Estimated by a model fitted to DFT

Compound  Symmetry  System  Functional  Remark  Result
Si-I  -  carbon–cadmium complex (C_{i}–Cd_{Si})  ML-predicted hybrid DFT (HSE06)  -  binding energy (Cd_{Si} (q = 0) + C_{i} (q = 0) ⇌ (Cd_{Si}–C_{i}) (q = 0), > 0 is attractive) 1.58 eV
wurtzite AlN  -  vacancy–tin complex (VN–SnAl)  ML-predicted hybrid DFT (HSE06)  shallow levels aren't counted  (0/−) level relative to the valence band maximum 4.55 eV
bixbyite In2O3  -  chromium–carbon complex (Cr_{i}–C_{O})  ML-predicted hybrid DFT (HSE06)  -  binding energy (C_{O} (q = +2) + Cr_{i} (q = 0) + 2 e⁻ ⇌ (C_{O}–Cr_{i}) (q = 0), > 0 is attractive) 1.73 eV
cubic Y2O3  Ia-3  C on O's site next to F on O's site  estimated hybrid DFT (HSE06)  -  binding energy (C_{O} (q = +2) + F_{O} (q = +1) ⇌ (C_{O}–F_{O}) (q = +3), > 0 is attractive) -0.3 eV
anatase titanium dioxide  -  complex of a substitutional K impurity at the Ti site and a substitutional Nb impurity at the Ti site  estimated hybrid DFT (HSE06)  -  binding energy (EF at the CBM, > 0 is attractive) 0.3 eV
quartz (SiO2)  P3221, #154  copper–aluminum complex (CuSi–AlSi)  ML-estimated hybrid DFT (HSE06)  shallow levels aren't counted  (2−/3−) level's depth below the conduction band minimum 3.25 eV
wurtzite GaN  P63mc, #186  vacancy–silicon complex (VN–SiGa)  estimated hybrid DFT (HSE06)  shallow levels aren't counted  (2+/+) level relative to the valence band maximum 2.43 eV
MgO  Fm-3m, #225  tin–sodium complex (SnMg–NaMg)  estimated hybrid DFT (HSE06)  -  binding energy (Na_{Mg} (q = -1) + Sn_{Mg} (q = +2) ⇌ (Na_{Mg}–Sn_{Mg}) (q = +1), > 0 is attractive) 0.89 eV
2H-WSe2  -  iron–molybdenum complex (Fe_{i}–Mo_{W})  ML-predicted hybrid DFT (HSE06)  -  binding energy (Mo_{W} (q = 0) + Fe_{i} (q = +1) ⇌ (Mo_{W}–Fe_{i}) (q = +1), > 0 is attractive) -0.05 eV
monoclinic HfO2  -  lithium–lithium complex (Li_{i}–Li_{Hf})  ML-predicted hybrid DFT (HSE06)  shallow levels aren't counted  (+/0) level's depth below the conduction band minimum 4.93 eV
monoclinic ZrO2  P21/c, #14  tungsten–titanium complex (WZr–TiZr)  surrogate hybrid DFT (HSE06)  shallow levels aren't counted  (0/−) level relative to the valence band maximum 3.8 eV
ZnTe  F-43m, #216  phosphorus–bromine complex (PTe–BrTe)  ML-hybrid DFT (HSE06)  -  binding energy (neutral defects, > 0 is attractive) 2.61 eV
β-Si3N4  P63/m  B on Si's site next to Be on Si's site  ML-hybrid DFT (HSE06)  -  binding energy (neutral defects, > 0 is attractive) 0.95 eV
alpha-Al2O3  -  manganese–magnesium complex (MnAl–MgAl)  ML-estimated hybrid DFT (HSE06)  shallow levels aren't counted  (−/2−) level relative to the valence band maximum 4.11 eV
4H-SiC  P63mc, #186  antimony–carbon complex (SbSi–CSi)  estimated hybrid DFT (HSE06)  shallow levels aren't counted  (+/−) level relative to the valence band maximum 3.12 eV
tetragonal TiSrO3  -  lithium–iron complex (LiTi–FeTi)  ML-estimated hybrid DFT (HSE06)  -  binding energy (Fe_{Ti} (q = -1) + Li_{Ti} (q = -3) ⇌ (Fe_{Ti}–Li_{Ti}) (q = -4), > 0 is attractive) -0.28 eV
wurtzite BeO  P63mc  N on O's site next to a vacancy of Be  surrogate hybrid DFT (HSE06)  -  binding energy (N_{O} (q = -1) + V_{Be} (q = -2) ⇌ (N_{O}–V_{Be}) (q = -3), > 0 is attractive) -1.53 eV
zinc-blende InP  F-43m  Al on In's site next to Ga on In's site  ML-estimated hybrid DFT (HSE06)  -  binding energy (neutral defects, > 0 is attractive) -0.04 eV
CaF2  Fm-3m  As on F's site next to interstitial Li  ML-hybrid DFT (HSE06)  shallow levels aren't counted  (2+/+) level relative to the valence band maximum 3.18 eV
C  Fd-3m, #227  nickel–boron complex (Ni_{i}–B_{C})  ML-hybrid DFT (HSE06)  -  binding energy (B_{C} (q = -1) + Ni_{i} (q = +1) ⇌ (B_{C}–Ni_{i}) (q = 0), > 0 is attractive) 1.58 eV
wurtzite ZnO  P63mc, #186  rhenium–sodium complex (ReZn–NaZn)  ML-estimated hybrid DFT (HSE06)  shallow levels aren't counted  (+/0) level relative to the valence band maximum 2.38 eV
zircon-type HfSiO4  -  vacancy–gallium complex (VHf–GaHf)  estimated hybrid DFT (HSE06)  shallow levels aren't counted  (2+/+) level relative to the valence band maximum 0.29 eV
zinc-blende BN  -  lanthanum–carbon complex (LaB–CN)  surrogate hybrid DFT (HSE06)  -  binding energy (C_{N} (q = 0) + La_{B} (q = +1) ⇌ (C_{N}–La_{B}) (q = +1), > 0 is attractive) 1.88 eV
TiSi2  Fddd  N migration by the vacancy mechanism, C54, on Ti's site, paired with a vacancy of Ti  surrogate DFT (r2SCAN)  -  migration barrier 4.26 eV
zinc-blende GaAs  F-43m  Cu on Ga's site next to Mg on Ga's site  ML-predicted hybrid DFT (HSE06)  -  binding energy (Cu_{Ga} (q = 0) + Mg_{Ga} (q = -1) ⇌ (Cu_{Ga}–Mg_{Ga}) (q = -1), > 0 is attractive) 0.07 eV
2H-MoS2  -  carbon–arsenic complex (CS–AsS)  ML-predicted hybrid DFT (HSE06)  -  binding energy (As_{S} (q = -1) + C_{S} (q = -1) ⇌ (As_{S}–C_{S}) (q = -2), > 0 is attractive) -0.04 eV
SiGe  F-43m, #216  interstitial aluminum diffusion, ordered zinc-blende, q = +3  ML-predicted DFT (r2SCAN)  -  migration barrier 0.85 eV
monoclinic Ga2O3  -  silicon–carbon complex (SiGa–CGa)  surrogate hybrid DFT (HSE06)  -  binding energy (C_{Ga} (q = +1) + Si_{Ga} (q = +1) ⇌ (C_{Ga}–Si_{Ga}) (q = +2), > 0 is attractive) 0.09 eV
InGaZnO4  P2/m  Ge on Ga's site next to Re on Ga's site, an ordered alloy  estimated hybrid DFT (HSE06)  -  binding energy (neutral defects, > 0 is attractive) 0 eV
zinc-blende AlAs  -  silicon–scandium complex (SiAl–ScAl)  estimated hybrid DFT (HSE06)  -  binding energy (Sc_{Al} (q = 0) + Si_{Al} (q = +1) ⇌ (Sc_{Al}–Si_{Al}) (q = +1), > 0 is attractive) 0.05 eV
ZrHfO4  Pc, #7  cobalt–sulfur complex (Co_{i}–S_{O}), alloy in an ordered configuration  ML-predicted hybrid DFT (HSE06)  -  binding energy (S_{O} (q = +4) + Co_{i} (q = +3) ⇌ (S_{O}–Co_{i}) (q = +7), > 0 is attractive) -1.26 eV
ceria (CeO2)  Fm-3m  Ag on Ce's site next to F on O's site  ML-predicted hybrid DFT (HSE06)  -  binding energy (neutral defects, > 0 is attractive) 3.35 eV